Estimated by a model fitted to DFT

## gallium mononitride (GaN), vacancy–Co defect pair (V$_\text{N}$–Co$_\text{i}$)
ML-estimated DFT-HSE06 results
remark: shallow levels aren't counted
(2+/3+) triple donor level above the valence band: 0.65 eV

## hafnium zirconate (HfZrO$_{4}$) [Pc], Br–Sc defect pair (BrO–ScHf), an ordered alloy
ML-estimated DFT-HSE06 results
remark: shallow levels aren't counted
(0/2+) transition level above the valence band: 1.1 eV

## monoclinic hafnium(IV) oxide, Al–Mn defect pair (AlHf–MnHf)
ML-estimated DFT-HSE06 results
remark: shallow levels aren't counted
(-/0) acceptor level above the valence band: 1.44 eV

## 4H-carborundum, Co–H defect pair (Co$_\text{i}$–H$_\text{i}$)
ML-estimated DFT-HSE06 results
remark: shallow levels aren't counted
(+/2+) double donor level above the valence band: 1.11 eV

## theta-Al2O3 [C2/m], Na on Al's site next to a vacancy of O
ML-DFT-HSE06 results
remark: shallow levels aren't counted
(0/+) donor level above the valence band: 0.39 eV

## aluminium nitride (AlN), I–O defect pair (IN–ON)
ML-DFT-HSE06 results
remark: shallow levels aren't counted
(-/+) transition level above the valence band: 4.95 eV

## α-quartz SiO2 [P3221], P on O's site next to interstitial vanadium (V, which isn't a vacancy)
ML-estimated DFT-HSE06 results
remark: shallow levels aren't counted
(2+/3+) triple donor level above the valence band: 0.74 eV

## gallium monoarsenide (GaAs), As–Sb defect pair (AsGa–SbGa)
ML-DFT-HSE06 results
remark: shallow levels aren't counted
(0/+) donor level above the valence band: 1.33 eV

## aluminium arsenide (AlAs), Ag–Ga defect pair (AgAl–GaAl)
ML-predicted DFT-HSE06 results
remark: shallow levels aren't counted
(-/0) acceptor level above the valence band: 0.53 eV

## zinc monoselenide (ZnSe), F–Hf defect pair (FSe–HfZn)
ML-estimated DFT-HSE06 results
remark: shallow levels aren't counted
(+/3+) transition level above the valence band: 1.24 eV

## cubic scandium sesquioxide [Ia$\bar{3}$], Sn–Ti defect pair (SnSc–TiSc)
ML-estimated DFT-HSE06 results
remark: shallow levels aren't counted
(+/2+) double donor level above the valence band: 3.79 eV

## ceria (ceric oxide) [Fm$\bar{3}$m], N-on-O substitution next to a vanadium interstitial
surrogate DFT-HSE06 results
remark: shallow levels aren't counted
(+/2+) double donor level above the valence band: 2.71 eV